Approximate values: calculated results with some random noise added.

Approximate r2SCAN (Ansatz, unrelaxed) predicts the change in electron Schottky barrier height for boron replacing silicon at site 1 (surrounded by 2 Ge and 2 Si) in atomic layer 3 of sample 16 of an amorphous Ti₀.₅₀(Si,Ge)0.50 contact on Si₀.₅Ge₀.₅ to be about 0.16 eV.
When Si substituting for Al or Ga at the Al₀.₂₅Ga₀.₇₅As/GaAs(001) interface (1.56 × 10¹⁴ atoms per square centimeter) is treated with approximate HSE06, the E_seg (relative to bulk Al₀.₂₅Ga₀.₇₅As) is about -0.02 eV.
Method: approximate HSE06; property: binding energy E_b for neutral pair from neutral constituents (isolated defects minus complex); structure: a F dopant on an O site next to H at an interstitial site in orthorhombic hafnium oxide (HfO₂) (Pca2₁, no. 29); value: about 3.6 eV.
Result for an Al dopant on a B site next to a Mg dopant on a B site in hexagonal boron nitride (remark: Al_B–Mg_B(-1) is lower with its parts further apart), approximate PBE0 level, binding energy E_b for (Al_B-Mg_B)′ formed from Al_B× + Mg_B′ (isolated defects minus complex): about 0.85 eV.
Property: energy of segregation per defect; system: the W Σ9(114) GB (model 2) with one interstitial Cl atom at position 2 and one substitutional Cl atom at the large-volume site; approximate r2SCAN (Ansatz, on a learned potential's structure, coarse mesh, spin orbit: True) value: -3.16 eV.
